At the ML-r2SCAN+rVV10 level, amorphous B78Ga11Zr11 oxide (remark: a learned potential made the glass) shows a Young's modulus E of 46 GPa.
At the ML-r²SCAN level, amorphous B21P20Ti7W52 (remark: a learned potential made the glass) shows a formation energy of -0.1 eV/atom.
According to ML-r²SCAN, the (100) facet of PdPt7 (space group Fm-3m) has a surface energy per unit area of 2.0 J/m².
At the ML-r²SCAN level, O and Cs on each other's sites in CsTi2SbO6 (space group P-3) (charge: 0) shows an energy required to interchange two atoms on nearby lattice sites of 4.7 eV.
According to ML-r2SCAN+rVV10 with HSE06 band edges, P-6m2 TaN(10-10) on P-3m1 La2S3(0001), fit 3 (remark: this method failed a lab check) has an electron Schottky barrier of 1.8 eV.
According to ML-r²SCAN, the (001) facet of CaSiBr5 (space group P21/m) has a surface energy per unit area of 0.0 J/m².
According to ML-r2SCAN+rVV10, amorphous Si0.72In0.28OxNy (N/(N+O) = 0.8) (remark: a learned potential made the glass) has a density ρ of 4.1 g/cm^3.
At the ML-r2SCAN+rVV10 level, a Co2FeAl(110)/Te(10-10) junction (remark: this method failed a lab check) shows a work per unit area to separate the interface into two free surfaces of 2.0 J/m².
According to ML-r²SCAN, the (100) facet of SrPt2Zn2 (space group P21/m) has a work function of 3.4 eV.
According to ML-HSE, fluorine incorporated on the selenium sublattice (FSe) in Na2Se3 (space group Cmc21) (remark: further charges may be stable) has a donor level (0/+) above Ev of 0.5 eV.
At the ML-r2SCAN with hybrid band edges level, a-Ti0.8Hf0.2O2/InSb (remark: a learned potential made the glass; this method failed a lab check) shows a conduction band offset (CBO, Ti0.8Hf0.2O2 relative to InSb) of 1.9 eV.
According to ML-r²SCAN, amorphous Co49Mo41Nb10 (remark: a learned potential made the glass) has a density ρ of 9.5 g/cm^3.
According to ML-r²SCAN, amorphous SiO2/HfO2 with an oxide layer of 50% B and 50% Tc (remark: a learned potential made the glass; this method failed a lab check; the HfO2 is largely crystalline) has a Vth shift of -0.25 V.
According to ML-GGA-PBEsol, Mg6MnIn2Cu22Ru4 (space group R3m) has a modulus of rigidity (G) of 60 GPa.
At the ML-r2SCAN+rVV10 level, amorphous Si71Ni29 oxynitride with 32% N (remark: a learned potential made the glass) shows a formation energy of -2.0 eV/atom.
At the ML-HSE level, Mg4Sb4Se11 (space group Pnnm) shows an estimated band gap of 1.7 eV.
According to ML-r²SCAN, largely disordered La on amorphous ZrO2 (remark: a learned potential made the glass) has a rigid work of separation of 4.2 J/m².
At the ML-r2SCAN+rVV10 level, amorphous Sn0.49In0.38Ga0.13O1.745 (remark: a learned potential made the glass) shows a density ρ of 6.6 g/cm^3.
At the ML-HSE06 with spin–orbit coupling level, GaAs0.9375P0.0625/InAs0.6875P0.3125 on GaAs(110) (remark: this method failed a lab check) shows a conduction band step from GaAs0.9375P0.0625 to InAs0.6875P0.3125 of -0.4 eV.
At the ML-HSE level, Ca2DyVN4 (space group Pmn21) shows an optical dielectric constant of 5.3.
According to ML-r2SCAN with HSE06 band edges, N on O's site in LiVO2(OH)2 (space group C2/c) (remark: further charges may be stable) has an acceptor level (−/0) above Ev of 2.3 eV.
At the ML-HSE06 with spin–orbit coupling level, the Ge/GaAs0.625P0.375 heterojunction, pseudomorphic on GaAs0.5Sb0.5(001) (remark: this method failed a lab check) shows a conduction band step from Ge to GaAs0.625P0.375 of 0.3 eV.
At the ML-r2SCAN+rVV10 level, a trigonal La2O3(0001)/YCuO2(10-10) junction, coincidence cell 2 (remark: this method failed a lab check) shows a work per unit area to separate the interface into two free surfaces of 1.2 J/m².
According to ML-HSE, ErVTe (space group Pnma) (remark: 4f levels left out) has an estimated band gap of 0.0 eV.
At the ML model of the study of a defect (r2SCAN, against HSE06's band edges) level, chromium incorporated on the copper sublattice (CrCu) in NaCuHgHfO4 (space group P2/m) (remark: further charges may be stable) shows a mid-gap defect formation energy in the most favourable chemical-potential limit of 3.8 eV.
At the ML-r²SCAN level, In in Pd at 600 K shows a grain-boundary segregation free energy ΔG_seg of -0.1 eV.
According to ML-r2SCAN+rVV10, bilayer CrSbSe4 (remark: this method failed a lab check) has an energy per unit area required to separate the layers of 0.30 J/m².
According to ML-r2SCAN+U, Sr3CrIrO6 (space group R-3c) (remark: without LO-TO splitting) has a highest Γ-point phonon frequency of 642 1/cm.
At the ML-r2SCAN, with HSE06's ε∞ level, Ti2ZnPdO7 (space group Pm) shows an εs of 32.
At the ML-r2SCAN+rVV10 level, a LiF(100)/Ge2Sb2Te5(0001) junction (remark: this method failed a lab check) shows a work per unit area to separate the interface into two free surfaces of 0.2 J/m².
According to ML-r²SCAN, MgTa2N4 (space group Fd-3m) has a mh* of 0.7 m0.
At the ML-r²SCAN level, B1 CeP shows a formation energy of -1.8 eV/atom.